Estimated by a model fitted to DFT

cubic Ba3SnO(111) covered by hexagonal Ni3N(0001)
functional: ML-r2SCAN+rVV10
separation work: 2.66 J/m^2

P63/mmc Sr(10-10) on Pmc21 AlInN2(010) [wurtzite (10-10)]
functional: ML-r2SCAN+rVV10
remark: this method failed a lab check: work of separation
separation work: 2.16 J/m^2

cubic Ge(111) covered by hexagonal BaAgSb(0001)
functional: ML-r2SCAN+rVV10
separation work: 0.91 J/m^2

Im-3m Ta(110) on P-3m1 Er2O2Se(0001)
functional: ML-r2SCAN+rVV10
remark: this method failed a lab check: work of separation
separation work: 2.25 J/m^2

P21/c CaTiSiO5(100) on Fm-3m LiI(111)
functional: ML-r2SCAN+rVV10
separation work: 0.63 J/m^2

hexagonal NiAs(10-11) covered by hexagonal YbSi2(11-20)
functional: ML-r2SCAN+rVV10
separation work: 2.21 J/m^2

Pnnm CaBr2(110) on Pnma SrCO3(001)
functional: ML-r2SCAN+rVV10
separation work: 0.26 J/m^2

P63/mcm Zr5Al3C(0001) on R-3m KNdS2(0001)
functional: ML-r2SCAN+rVV10
remark: this method failed a lab check: work of separation
separation work: 0.72 J/m^2

hexagonal MoP(10-11) covered by orthorhombic TiB(101)
functional: ML-r2SCAN+rVV10
separation work: 4.12 J/m^2

orthorhombic Nb2C(100) covered by cubic NdZn(100)
functional: ML-r2SCAN+rVV10
separation work: 3.25 J/m^2

tetragonal TaTe4(110) covered by cubic HfN(100)
functional: ML-r2SCAN+rVV10
separation work: 1.04 J/m^2

rhombohedral RbYS2(0001) covered by monoclinic As2Te3(100)
functional: ML-r2SCAN+rVV10
separation work: 0.24 J/m^2

orthorhombic MoP2(021) covered by monoclinic TaAs2(10-1)
functional: ML-r2SCAN+rVV10
separation work: 1.42 J/m^2

cubic TbZn(100) covered by cubic TmIn3(110)
functional: ML-r2SCAN+rVV10
separation work: 2.41 J/m^2

tetragonal LaOCl(001) covered by tetragonal InGaAs2(100) [zincblende (110)]
functional: ML-r2SCAN+rVV10
separation work: 0.36 J/m^2

Ta(110) on TaC(001) (rock salt structure)
functional: ML-r2SCAN+rVV10
remark: this method has passed no lab check, and failed one on pairs that react
ideal work of separation (W_sep): 3.95 J/m^2

hexagonal CdS(11-20) covered by orthorhombic CuTe(001)
functional: ML-r2SCAN+rVV10
remark: this method failed a lab check: work of separation
separation work: 0.24 J/m^2

cubic Al(110) covered by cubic Nb(110)
functional: ML-r2SCAN+rVV10
separation work: 3.66 J/m^2

cubic TmIn3(110) covered by hexagonal Ta4AlC3(0001)
functional: ML-r2SCAN+rVV10
separation work: 3.05 J/m^2

B-terminated YB2(0001) covered by Ce(001)
functional: ML-r2SCAN+rVV10
remark: this method has passed no lab check, and failed one on pairs that react
ideal work of separation (W_sep): 5.86 J/m^2

P6/mmm SrPd5(0001) on R-3m PdCoO2(01-12)
functional: ML-r2SCAN+rVV10
separation work: 2.14 J/m^2

tetragonal AlInP2(001) [zincblende (100)] covered by orthorhombic Sr3Sn2O7(100)
functional: ML-r2SCAN+rVV10
separation work: 1.04 J/m^2

orthorhombic Sr3P4(010) covered by orthorhombic GeS(100)
functional: ML-r2SCAN+rVV10
separation work: 0.58 J/m^2

cubic VIr3(111) covered by cubic Ni(111)
functional: ML-r2SCAN+rVV10
separation work: 4.8 J/m^2

I41/amd ZrSiO4(110) on Pmn21 Te2SO7(010)
functional: ML-r2SCAN+rVV10
separation work: 0.28 J/m^2

tetragonal CaO2(001) covered by cubic Rh(111)
functional: ML-r2SCAN+rVV10
remark: this method failed a lab check: work of separation
separation work: 3.78 J/m^2

cubic Fe(111) covered by orthorhombic V3B4(112)
functional: ML-r2SCAN+rVV10
separation work: 5.01 J/m^2

cubic ThO2(111) covered by cubic RhSi(100)
functional: ML-r2SCAN+rVV10
remark: this method failed a lab check: work of separation
separation work: 1.14 J/m^2

tetragonal V3B2(110) covered by cubic Ni3Si(110)
functional: ML-r2SCAN+rVV10
separation work: 5.88 J/m^2

orthorhombic LiC(101) covered by cubic NiSi2(110)
functional: ML-r2SCAN+rVV10
remark: this method failed a lab check: work of separation
separation work: 0.37 J/m^2

orthorhombic YSi(001) covered by cubic SrTl(100)
functional: ML-r2SCAN+rVV10
separation work: 1.62 J/m^2

Fm-3m KI(100) on Pnma Sr2Ge(100)
functional: ML-r2SCAN+rVV10
separation work: 0.44 J/m^2